# Learned estimates of DFT results for materials that may not exist (not first-principles results)

ML-r²SCAN run on monoclinic LaNd₆ErS₂O₁₀ [C2] finished: m_e* = 0.8 mₑ
ML-r²SCAN+rVV10 run on orthorhombic Ca₃In₂As₄ [Pnnm] finished: m_e* = 0.15 mₑ
ML-r²SCAN+rVV10 run on orthorhombic Cs₂Mg₂BeSiAs₄ [C222] finished: m_e* = 0.5 mₑ
ML-r²SCAN run on LiB2H7 [C2] finished: m_e* = 1.0 mₑ
ML-r²SCAN run on tetragonal Sr₅Cu₂N₄ [P4/ncc] finished: m_e* = 0.7 mₑ
ML-r²SCAN+D4, without spin-orbit coupling run on Bi2Te3 [Pnma] finished: m_e* = 0.3 mₑ
ML-r²SCAN+rVV10 run on Ag3NbSe4 [P-43m] finished: m_e* = 1.5 mₑ
ML-r²SCAN+rVV10 run on monoclinic PtSnSe₄ [P2/m] finished: m_e* = 0.5 mₑ
ML-r²SCAN run on triclinic Cs₂Na₄Sb₆O₁₈·6H₂O [P-1] finished: m_e* = 0.5 mₑ
ML-r²SCAN+U run on monoclinic LiAl(CrO₄)₂ [C2/m] finished: m_e* = 3 mₑ
ML-r²SCAN run on monoclinic K₃Li₄TcHg₂As₂O₁₄ [C2/m] finished: m_e* = 3 mₑ
ML-r²SCAN+rVV10 run on orthorhombic C₄H₈AgNO₂S [P2₁2₁2₁] finished: m_e* = 3 mₑ
ML-r²SCAN+rVV10 run on monoclinic RbCeZnTe₃ [C2/m] finished: m_e* = 16 mₑ
ML-r²SCAN+rVV10 run on monoclinic InBS₃ [P2₁/c] finished: m_e* = 0.9 mₑ
ML-r²SCAN+rVV10 run on triclinic NiH₂₁C₂₄NO₁₅ [P-1] finished: m_e* = 6 mₑ
ML-r²SCAN run on monoclinic Ba₁₁As₄Se₅ [C2] finished: m_e* = 0.6 mₑ
ML-r²SCAN+rVV10 run on triclinic C₁₂H₉BrF₂N₂O₄ [P-1] finished: m_e* = 8 mₑ
ML-r²SCAN+U run on rhombohedral Ni₃PoO₆ [R3] finished: m_e* = 0.4 mₑ
ML-r²SCAN run on monoclinic HgTi(PO₄)₂ [C2/m] finished: m_e* = 2.3 mₑ
ML-r²SCAN+rVV10 run on triclinic C₁₂H₁₀CoTb₆O₆ [P-1] finished: m_e* = 8 mₑ
ML-r²SCAN+U+rVV10 run on GeBiC5O5Cl2 [Fdd2] finished: m_e* = 6 mₑ
ML-r²SCAN+U run on NH4CoPO4·H2O [Pmn21] finished: m_e* = 29 mₑ
ML-r²SCAN+rVV10 run on monoclinic Mo₁₂H₁₄Br₂I₄N₂Pb [P2₁/c] finished: m_e* = 3 mₑ
ML-r²SCAN+U run on orthorhombic Ni₂HfO₄ [Pnma] finished: m_e* = 4 mₑ